Crystal	Symmetry	Case	Functional	Remark	Result
Ca2ZrO4	Pbam	Pb on Zr's site	an ML model of the study of a defect (r2SCAN, against HSE06's band edges, with one trapped carrier's self-interaction removed)	further charges may be stable	defect formation energy at mid-gap under the most favorable growth conditions 0.4 eV
Sn2O2(SeO3)	Aem2	interstitial O, in the growth that favours it most	ML-r2SCAN+rVV10 with HSE06 band edges	further charges may be stable	midgap formation energy 0.8 eV
Cd₂ZnTe₃	#9	Nd-on-Zn substitution, in the growth environment that most promotes this defect	ML-r2SCAN+rVV10 with HSE06 band edges	further charges may be stable	midgap formation energy 1.5 eV
Cu₂B₂SeS₃	#5	Al-on-B substitution, in the growth environment that most promotes this defect	ML-r2SCAN with HSE06 band edges	further charges may be stable	midgap formation energy 0.5 eV
Cr2Ge	I4/mmm	B on Ge's site, in the growth that favours it most	ML-r2SCAN with HSE06 band edges	further charges may be stable	midgap formation energy 1.5 eV
PtGeSe	#29	I-on-Se substitution, in the growth environment that most promotes this defect	ML-r2SCAN with HSE06 band edges	further charges may be stable	midgap formation energy 1.6 eV
Ca₂V₂O₇	#12	F-on-O substitution, in the growth environment that most promotes this defect	ML-r2SCAN with HSE06 band edges	further charges may be stable	midgap formation energy 0.1 eV
AgCuCdSiSe4	I-4	Ni on Cd's site, in the growth that favours it most	ML-r2SCAN with HSE06 band edges	further charges may be stable	midgap formation energy 0.6 eV